Output of a DFT surrogate (not calculations)

Q: What does ML-r²SCAN+rVV10 give for SrNaBr2Cl [Cmcm, #63] (T = 300 K)?
A: The lattice thermal conductivity κ_pure of isotopically pure material is 0.9 W/mK.

Q: What does ML-r²SCAN give for Ba2LiGdSiGe2O10 [P21/c] (at 300 K)?
A: The lattice thermal conductivity κ_pure of isotopically pure material is 1.8 W/mK.

Task: estimate the ML-r²SCAN result for ZnLi2GeO4 [Pmn21, #31] (T = 300 K).
Answer: lattice thermal conductivity κ_pure of isotopically pure material 17 W/mK

Task: estimate the ML-r²SCAN+rVV10 result for RbScO2 [Pbca] (temperature: 300).
Answer: isotropic average of the lattice thermal conductivity tensor at room temperature without isotopic disorder (phonon Boltzmann equation, r2SCAN meta-GGA) 1.6 W/mK